Task: estimate the ML-r²SCAN result for Nb6TiGa (Pm-3).
Answer: bulk elastic modulus 164 GPa